Properties predicted by machine learning for known or invented materials:

With ML-r²SCAN+rVV10 with HSE06 band edges, we obtain for the antifluorite-type Na2O (111)–Au (111) interface an electron Schottky barrier of 2.64 eV.

With ML-r²SCAN+rVV10 with HSE06 band edges, we obtain for the calcite-type CaCO3 (10−14)–Mo (110) interface an electron Schottky barrier of 3.02 eV.

With ML-GW (G0W0 from r²SCAN), we obtain for monoclinic GaAg2LiF6 [P21/c, No. 14] a predicted band gap of 5.63 eV.

Calculations on monoclinic ScSbO4(010) [C2/c, No. 15] with ML-r2SCAN yield an E_vac − E_VBM of 8.28 eV.

With ML-r2SCAN, we obtain for glassy Co81Zr7B12 (remark: a learned potential made the glass) a gravimetric density of 8.37 g/cm^3.

Calculations on Cs3NbF7 [P4/mbm] with ML-r²SCAN+rVV10 yield an effective mass of a hole (m*_h) of 34 m₀.

Calculations on monoclinic Rh2TaCa2 [C2/c, No. 15] with ML-r2SCAN yield a shear modulus G of 31.2 GPa.

Calculations on rhombohedral Al3Ta3Mg8C12 [R-3m, No. 166] with ML-r2SCAN yield a plasma frequency of 2.71 eV.

With ML-r²SCAN+rVV10, we obtain for trigonal PbNaRbF6 [P312, No. 149] a m_e* of 1.20 m₀.

With ML-r2SCAN, we obtain for monoclinic Li23O48(30-2) [C2/m, No. 12] a vacuum work function of 5.22 eV.

Calculations on an isolated Co impurity in fcc Cu with ML-r2SCAN yield a ΔH_sol (elemental solute reference) of 0.53 eV.

With an ML model of a dielectric-dependent hybrid with spin–orbit coupling, we obtain for the junction between CaZrO3 and SrHfO3, coherently strained to (001)-oriented NdGaO3 (remark: this method failed a lab check) an E_v(first layer) - E_v(second layer) of 0.03 eV.